Sr5Ti4Mo8O23 [Pmm2] was studied in ML-r2SCAN (remark: without LO-TO splitting), where its top zone-centre optical mode equals 750 cm-1.
CaNi2Sn2O7 [I4/mmm] was studied in ML-r²SCAN+U (remark: without LO-TO splitting), where its top zone-centre optical mode equals 756 cm-1.
Ce2ZrN3 [Immm] was studied in ML-r2SCAN (remark: without LO-TO splitting), where its top zone-centre optical mode equals 507 cm-1.
Within ML-r²SCAN+rVV10, SrGaInSe4 [P4/nbm] (remark: without LO-TO splitting) is found to have a top zone-centre optical mode of 283 cm-1.
Within ML-r2SCAN, Na22Ge4S9 [P1] (remark: without LO-TO splitting) is found to have a top zone-centre optical mode of 328 cm-1.
SrGeRuO5 [C2/c] was studied in ML-r2SCAN (remark: without LO-TO splitting), where its top zone-centre optical mode equals 822 cm-1.
La7Ta3W4O30 [R3] was studied in ML-r²SCAN+rVV10 (remark: without LO-TO splitting), where its top zone-centre optical mode equals 904 cm-1.
magnesium silicon nitride [P41212] was studied in ML-r2SCAN (remark: without LO-TO splitting), where its top zone-centre optical mode equals 1003 cm-1.